Learned estimates of DFT results for possibly hypothetical materials (not calculations)

calcium titanate [Pnma], Fe interstitial (Feᵢ) by an ML model of the study of a defect (r²SCAN, against HSE06's band edges) (remark: further charges may be stable) → defect formation energy at mid-gap under the most favorable growth conditions 0.0 eV
Ag₂S₃ [Fdd2], substitutional Sn on the S site (SnS) by an ML model of the study of a defect (r²SCAN+rVV10, against HSE06's band edges) (remark: further charges may be stable) → defect formation energy at mid-gap under the most favorable growth conditions 1.3 eV
HfO₁₂Sn₃Sr₄ [Pm3̄m], interstitial O (Oᵢ), at the defect's most favorable μ limit by ML-r²SCAN with HSE06 band edges (remark: further charges may be stable) → defect formation enthalpy with the Fermi energy at midgap 2.3 eV
LSO [C2/c], substitutional C on the O site (CO), at the defect's most favorable μ limit by ML-r²SCAN with HSE06 band edges (remark: further charges may be stable) → defect formation enthalpy with the Fermi energy at midgap 4.1 eV
Cu₆Ge₄S₁₂Zn₃ [R3], substitutional P on the S site (PS), at the defect's most favorable μ limit by ML-r²SCAN with HSE06 band edges (remark: further charges may be stable) → defect formation enthalpy with the Fermi energy at midgap 0.5 eV
Bi₂CuGaO₃S [P4/nmm], substitutional Ti on the Bi site (TiBi), at the defect's most favorable μ limit by ML-r²SCAN with HSE06 band edges (remark: further charges may be stable) → defect formation enthalpy with the Fermi energy at midgap 2.6 eV
γ-boron, Al on a lattice site (AlB), at the defect's most favorable μ limit by ML-r²SCAN with HSE06 band edges (remark: further charges may be stable) → defect formation enthalpy with the Fermi energy at midgap 2.0 eV
Ca₂IrO₆V [Cmc2₁], Ne interstitial (Neᵢ), at the defect's most favorable μ limit by ML-r²SCAN with HSE06 band edges (remark: further charges may be stable) → defect formation enthalpy with the Fermi energy at midgap 1.7 eV